compound & space group & system & method & result \\
\hline
Rb2Ta4S11 & R-3c & at 300 K & ML-DFT (r2SCAN) & lattice contribution to thermal conductivity in the isotopically pure limit 0.7 W/m·K \\
Cd$_3$ZnSe$_4$ & I$\bar{4}$2m & temperature: 300 & ML-r²SCAN+rVV10 & Tr(κ$_L$)/3 of the isotopically pure material at 300 K (BTE, r2SCAN functional) 5 W/m·K \\
Te$_3$Se$_3$ & Cm & temperature: 300 & ML-r²SCAN+rVV10 & Tr(κ$_L$)/3 of the isotopically pure material at 300 K (BTE, r2SCAN functional) 1.8 W/m·K \\
Sr$_{14}$BeCu$_7$SiAg$_7$P$_{16}$ & P$\bar{1}$ & temperature: 300 & ML-DFT (r2SCAN) & Tr(κ$_L$)/3 of the isotopically pure material at 300 K (BTE, r2SCAN functional) 1.4 W/m·K \\
SrCaSi2P4 & I-4 & temperature: 300 & ML-r²SCAN+D4 & Tr(κ$_L$)/3 of the isotopically pure material at 300 K (BTE, r2SCAN functional) 1.6 W/m·K \\
CsNaV$_2$Si$_4$O$_{12}$ & C2/m & at 300 K & ML-r²SCAN+U & lattice contribution to thermal conductivity in the isotopically pure limit 7 W/m·K \\
BaCa$_2$Mg$_3$Sb$_3$As & P1 & at 300 K & ML-r²SCAN+rVV10 & lattice contribution to thermal conductivity in the isotopically pure limit 2.0 W/m·K \\
Cu$_2$HgCrS$_4$ & Pmn2$_1$ & at 300 K & ML-DFT (r2SCAN) & lattice contribution to thermal conductivity in the isotopically pure limit 1.2 W/m·K \\
Y$_2$Lu$_7$Cu$_7$PbS$_{18}$ & Pnma & at 300 K & ML-r²SCAN+rVV10 & lattice contribution to thermal conductivity in the isotopically pure limit 0.9 W/m·K \\
TbAgO2 & R-3m & - & ML-DFT (r2SCAN) & Tr(κ$_L$)/3 of the isotopically pure material at 300 K (BTE, r2SCAN functional) 13 W/m·K \\
Ga$_2$Al$_4$O$_9$ & P$\bar{3}$c1 & temperature: 300 & ML-DFT (r2SCAN) & Tr(κ$_L$)/3 of the isotopically pure material at 300 K (BTE, r2SCAN functional) 16 W/m·K \\
Ba4GeO6 & R-3c & at 300 K & ML-DFT (r2SCAN) & lattice contribution to thermal conductivity in the isotopically pure limit 2.2 W/m·K \\